Surrogate-model predictions

R-3m RbLuSe2(10-14) on Fm-3m NaI(110) was studied in estimated r²SCAN+rVV10, where its W_sep equals 0.3 J m⁻².

a Cs(110)/AlPO4(0001) stack was studied in estimated r²SCAN+rVV10 (remark: this method failed a lab check: work of separation), where its W_sep equals 1.2 J m⁻².